{"formula": "Ca(111) on top of olivine-structured Mg₂SiO₄(100)", "xc": "ML-r2SCAN+rVV10", "remark": "this method failed a lab check", "work of interfacial separation per unit area [J m⁻²]": 1.1}
{"formula": "SiP12O20", "sg": "I23", "case": "(301) surface", "xc": "ML-r2SCAN", "surface energy per unit area [J m⁻²]": 0.1}
{"formula": "Cd₃K₂Cs₂O₅", "sg": "P-1, no. 2", "xc": "ML-r2SCAN and HSE06", "static dielectric constant": 11}
{"formula": "(010) Rh₄RuSc₅ surface", "sg": "Pc, no. 7", "xc": "ML-r2SCAN", "workfunction [eV]": 4.0}
{"formula": "face-centered tetragonal indium", "case": "isolated Hf solute atom", "xc": "ML-r2SCAN", "solution energy relative to the elemental solute [eV]": 0.1}
{"formula": "(100) BiCaNaTeO₆ surface", "sg": "P2₁, no. 4", "xc": "ML-r2SCAN", "surface energy per unit area [J m⁻²]": 0.8}
{"formula": "IrLiO₂", "sg": "R-3m, no. 166", "xc": "ML-r2SCAN", "incompressibility [GPa]": 145}
{"formula": "Tl₄NaKCs₂Te₄", "sg": "P-1, no. 2", "case": "Cs interstitial migration, ion charge: 2, path: the easiest", "xc": "ML-HSE06 on a learned potential's paths", "migration energy [eV]": 0.2}
{"formula": "SnLaGe₄", "sg": "I-4m2, no. 119", "xc": "ML-r2SCAN", "modulus of rigidity (G) [GPa]": 27}
{"formula": "Ca₂TeAs₃", "sg": "Cc, no. 9", "xc": "ML-r2SCAN", "modulus of rigidity (G) [GPa]": 18}
{"formula": "amorphous 65.8ZrO₂–18.1Al₂O₃–11.4La₂O₃–4.7Sc₂O₃ (mol%)", "xc": "ML-r2SCAN", "remark": "a learned potential made the glass", "static dielectric constant": 20}
{"formula": "Co4O11", "sg": "Cc", "xc": "ML-r2SCAN+U", "estimated band-gap energy [eV]": 0.4}